Approximate values: calculated results with some random noise added.

In approximate r2SCAN meta-GGA, the Gibbs free energy of grain boundary segregation associated with a solid solution of nickel in rhodium at a temperature of 450 K is about -0.20 eV.
This section concerns Y incorporated on the La sublattice adjacent to the La vacancy in hexagonal La2O3 (P-3m1) (remark: the host may rearrange around Y_La–v_La(0); the host may rearrange around v_La(0)), whose pairing energy for neutral defects (> 0 is attractive) in approximate HSE06 hybrid DFT is about 0.11 eV.
Property: partition energy ΔE_part (Si0.5Ge0.5 − Si); system: In in place of Ge or Si at the interface of Si0.5Ge0.5 on Si(001) (1.69×10¹⁴ per cm²) (remark: the alloy is an ordered stand-in); approximate HSE06 hybrid DFT value: -0.40 eV.
Note on diffusion of the Re_{Co}-V_{Co} complex in hcp Co (P6_3/mmc): activation energy of the diffusion coefficient with approximate r2SCAN meta-GGA is 2.5 eV.
The table lists the approximate r2SCAN meta-GGA migration barrier within the (0 0 1) plane for vanadium interstitial migration in wurtzite OZn (P6_3mc, 2+ charge state, unpaired electrons: 3) (remark: In r2SCAN a form with the displaced host atom further from the guest, or the host further rearranged, lies up to 0.2 eV below the lowest compact form; At the lowest form or the saddle a carrier is only weakly bound, and spreads over much of the supercell) as about 1.00 eV.
The approximate HSE06 hybrid DFT pairing energy for neutral defects (> 0 is attractive) for B on Ga's site next to interstitial Li in zinc-blende GaAs (F-43m) is 0.22 eV.
When the Ta3Sc/a-SiO2 interface (remark: a learned potential made the glass) is treated with approximate r2SCAN meta-GGA, the rigid work of separation is about 3.19 J/m².
Checked the approximate HSE06+SOC change in electron barrier height (ΔΦ_B,n) for silicon contacted by amorphous Ti0.50Si0.50 (sample 14) with P in place of Si at site 4 of plane 3 (4 neighboring Si atoms) and got -0.16 eV.
At the approximate HSE06 hybrid DFT level, the conduction band discontinuity ΔE_c (positive if higher in Al0.5Ga0.5As) for the Al0.5Ga0.5As-on-GaAs(001) heterointerface is about 0.15 eV.
For cadmium sitting on aluminum or gallium sites where the Al0.5Ga0.5As layer meets the underlying GaAs(001) (sheet concentration of 0.78×10¹⁴ atoms/cm²), we find the approximate r2SCAN meta-GGA E_seg (relative to bulk Al0.5Ga0.5As) to be -0.05 eV.
For substitutional Sb on Ge or Si sites at the Si0.75Ge0.25/Si(001) interface (sheet concentration of 1.69×10¹⁴ atoms/cm²) (remark: the alloy is an ordered stand-in), we find the approximate r2SCAN meta-GGA interface segregation energy E_seg with respect to bulk Si to be -0.07 eV.
The table lists the approximate r2SCAN meta-GGA rigid work of separation for the crystalline W3TaN4/a-HfSiO4 interface, with 2 O/nm² at the interface (remark: a learned potential made the glass) as about 0.7 J/m².
In the approximate r2SCAN meta-GGA description of C on Ge's site next to Ga on Ge's site in diamond-cubic Ge (Fd-3m), the energy of the lowest-lying structure found with net charge -1 and pair distance 5.68 Å, referenced to the closest pair is about 0.36 eV.
The approximate HSE06 hybrid DFT value of the pairing energy for Hf_{Ga}⁺ + O_{i}²⁻ ⇌ (Hf_{Ga}-O_{i})⁻ (> 0 is attractive) for Hf incorporated on the Ga sublattice adjacent to an O self-interstitial in monoclinic Ga2O3 is 2.04 eV.
Approximate r2SCAN meta-GGA | iron sitting on aluminum or gallium sites where the Al0.25Ga0.75As layer meets the underlying GaAs(001) (sheet concentration of 1.56×10¹⁴ atoms/cm²) | partition energy E_part (in Al0.25Ga0.75As − in GaAs) | about 0.06 eV
With approximate r2SCAN meta-GGA, the impurity-vacancy binding energy (positive for attraction) for diffusion of the Cu_{Ag}-V_{Ag} complex in fcc Ag (Fm-3m) is -0.02 eV.
Checked the approximate r2SCAN+rVV10 with HSE06 band edges n-type Schottky barrier for P4/mbm Mo3B2(201) on F-43m TiNiSn(110) (remark: this method failed a lab check: a barrier's change between two metals on one substrate) and got about -0.14 eV.
The approximate HSE06 hybrid DFT number for the highest solute-jump saddle-point energy E_sp of diffusion of the Cl_{O}-V_{O} complex in bixbyite O3Y2 (Ia-3, 3+ charge state) is about 1.89 eV.
